Throughout this document, values are a machine-learned model's estimates of what the named functional would produce, not calculations or measurements. Some random noise has been added.

Modelling Re on the Hf sublattice adjacent to a single Nb interstitial in monoclinic HfO2 with ML-predicted HSE06, one finds that the association energy (energy released on pairing, with all species neutral) is about 5.43 eV.
For the Cl_O substitutional defect with an extra B atom between lattice sites as its nearest neighbour in hexagonal La2O3, the neutral-state binding energy expected from ML-predicted HSE06 is 1.3 eV.
For a system consisting of quartz-type GeO2 with substitutional Au on the Ge site sitting right next to Ru substituting for Ge, the ML-predicted HSE06 binding energy (cost of moving the two defects far apart, all species neutral) is 2.24 eV.
If you need the pair binding energy (energy of the isolated neutral defects minus that of the neutral pair) for Zr substituting for Mo paired with the Si_Se substitutional defect at nearest-neighbour distance in monolayer MoSe2, ML-predicted HSE06 gives about 0.6 eV.
For the pair binding energy (neutral charge states, negative if unbound) for one Na atom in place of a host Si atom in the first coordination shell of substitutional O on the C site in 3C-SiC, the ML-predicted HSE06 value is 4.3 eV.
The pair stabilization energy (energy saved by combining two neutral defects into a neutral complex) that ML-predicted HSE06 assigns to one Sb atom in place of a host Mo atom as a nearest neighbour of one Hf atom in place of a host Te atom in monolayer MoTe2 is about 2.4 eV.
Entry for one vanadium atom in place of a host W atom and the Ag-on-W substitution side by side in WSe2 (P63/mmc) (remark: all defects neutral): ML-predicted HSE06 binding energy = 0.4 eV.
Note that the ML-predicted HSE06 binding energy for zinc-blende AlAs with Fe at a site normally held by Al sitting right next to a single B interstitial (remark: all defects neutral) is about 2.8 eV.
Modelling the F-on-O substitution and Br on the O sublattice in adjacent positions in the La2O3 lattice with ML-predicted HSE06, one finds that the pair binding energy (neutral charge states, negative if unbound) is 0.4 eV.
In ML-predicted HSE06, the pair stabilization energy (energy saved by combining two neutral defects into a neutral complex) associated with H at an interstitial site and Ti at an interstitial site on neighbouring sites in bulk hexagonal BN is about 3.35 eV.
Note on a single Mn interstitial immediately neighbouring the Fe-on-Si substitution in β-Si3N4 (remark: all defects neutral): binding energy with ML-predicted HSE06 is 5.3 eV.
We consider the first-neighbour pair formed by interstitial Cu and one P atom in place of a host O atom in rhombohedral LaAlO3, for which the ML-predicted HSE06 pair binding energy (energy of the isolated neutral defects minus that of the neutral pair) is 4.2 eV.
ML-predicted HSE06 binding energy (drop in energy from two distant neutral defects to one neutral pair) for the nearest-neighbour configuration of Br on the O sublattice and the As_O substitutional defect in wurtzite BeO: about 4.9 eV.
Within the ML-predicted HSE06 approximation, the neutral-pair binding energy (positive when the pair is more stable than its separate neutral parts) for zinc-blende GaP with Sr on the Ga sublattice sitting right next to one Sc atom in an interstitial position takes the value about 3.2 eV.
At the ML-predicted HSE06 level, the pairwise binding energy for Br at a site normally held by Se immediately neighbouring an adsorbed vanadium atom in monolayer MoSe2 (remark: all defects neutral) is about 2.0 eV.
For substitutional N on the Te site as a nearest neighbour of the Ru interstitial in CdTe, the defect binding energy (pair and separate parts all uncharged, positive means bound) expected from ML-predicted HSE06 is 2.3 eV.
ML-predicted HSE06 predicts the pair binding energy (neutral charge states, negative if unbound) for the nearest-neighbour pair of substitutional Cl on the As site and the W_i defect in In0.5Ga0.5As, with In and Ga in alternate (001) planes (the real alloy is mostly random) to be 1.2 eV.
